These calculated values have been blurred a little, so none is exact

{"compound": "α-quartz SiO2", "system": "Hf at a Si site next to Mg in place of one Si atom", "method": "approximate HSE06", "remark": "the host may rearrange around Hf_Si–Mg_Si(0)", "ε(0/-1) referenced to the valence band edge [eV]": 3.84}
{"compound": "monoclinic ZrO2", "system": "1NN complex of Sr on the Zr sublattice with the F-on-O substitution", "method": "approximate HSE06", "remark": "the host may rearrange around F_O–Sr_Zr(+1)", "+1/-1 charge-state transition energy above the VBM [eV]": 0.88}